# Learned estimates of DFT results for possibly hypothetical materials (not calculations)

## non-crystalline Ge22Si12Sb7Se59 (at.%)
ML-r²SCAN+D3 results
remark: a learned potential made the glass
formation energy E_f: -0.24 eV atom⁻¹